Machine-learning estimates, not calculations

Q: What does ML-estimated r2SCAN+rVV10 give for the I4/mmm In(110)/Fd-3m MgCu2(110) interface?
A: The W_sep is 2.13 J/m².

Task: estimate the ML-estimated r2SCAN+rVV10 result for Cmc21 ZrGeTe4(010) on Fm-3m CeO2(110).
Answer: W_sep 0.33 J/m²

Task: estimate the ML-estimated r2SCAN+rVV10 result for P6/mmm NbAu2(10-10) on I41md NbAs(103).
Answer: W_sep 3.56 J/m²

Task: estimate the ML-estimated r2SCAN+rVV10 result for Fm-3m YP(100) on Pa-3 MgSe2(100) (remark: this method failed a lab check: work of separation).
Answer: W_sep 0.72 J/m²

Q: What does ML-estimated r2SCAN+rVV10 give for the C2/c YNbO4(010)/P-3m1 CaMg2As2(0001) interface?
A: The W_sep is 0.75 J/m².

Task: estimate the ML-estimated r2SCAN+rVV10 result for the Ti(0001)/Ti5Si3(10−10) interface (remark: this method has passed no lab check, and failed one on pairs that react).
Answer: W_sep 4.32 J/m²

Q: What does ML-estimated r2SCAN+rVV10 give for the C2/m NbTe2(20-1)/Pm-3n V3Sb(100) interface?
A: The W_sep is 1.81 J/m².

Task: estimate the ML-estimated r2SCAN+rVV10 result for the P-6m2 WN(10-10)/R-3m RbErS2(0001) interface (remark: this method failed a lab check: work of separation).
Answer: W_sep 0.36 J/m²

Q: What does ML-estimated r2SCAN+rVV10 give for P4/mbm Hf3Ge2(110) on Pm-3m Ni3Si(100)?
A: The W_sep is 4.64 J/m².

Task: estimate the ML-estimated r2SCAN+rVV10 result for the Pm-3m FeCo(110)/Pnma LaAsTe(101) interface (remark: this method failed a lab check: work of separation).
Answer: W_sep 1.44 J/m²

Q: What does ML-estimated r2SCAN+rVV10 give for the C2/m TaAs2(10-1)/Cmcm Nb2B3(111) interface?
A: The W_sep is 1.9 J/m².

Task: estimate the ML-estimated r2SCAN+rVV10 result for P-4m2 AlInAs2(001) [zincblende (100)] on F-43m InP(100).
Answer: W_sep 1.73 J/m²

Q: What does ML-estimated r2SCAN+rVV10 give for the Cmcm Hf3AlN(010)/I-4 BAsO4(100) interface (remark: this method failed a lab check: work of separation)?
A: The W_sep is 3.97 J/m².

Task: estimate the ML-estimated r2SCAN+rVV10 result for the Im-3m Ta(110)/Fm-3m Ni(100) interface.
Answer: W_sep 5.21 J/m²

Task: estimate the ML-estimated r2SCAN+rVV10 result for the R3m NiS(11-20)/Fd-3m TiW(110) [bcc (110)] interface.
Answer: W_sep 3.59 J/m²

Task: estimate the ML-estimated r2SCAN+rVV10 result for the P-31m Ta2N(10-10)/I4/mcm W5Si3(101) interface.
Answer: W_sep 5.02 J/m²